{"formula": "Sr₃Sn₂O₇(100) [Cmcm] on top of MoSe₂(0001) [P6₃/mmc]", "xc": "ML-r2SCAN+rVV10 with HSE06 band edges", "valence band offset (Sr₃Sn₂O₇ relative to MoSe₂) [eV]": -0.51}
{"formula": "R-3 Y6WO12(11-20) on P-3m1 La2O3(0001)", "xc": "ML-r2SCAN+rVV10 with HSE06 band edges", "valence band offset (Y₆WO₁₂ relative to La₂O₃) [eV]": 0.13}